Machine-learning estimates (not first-principles results).

When Ba$_{2}$Al$_{2}$IrO$_{9}$ in P1, no. 1 (absolute temperature 300 K) is calculated with ML-DFT-r2SCAN, the LTC along the c-axis is 2.28 W/m-K.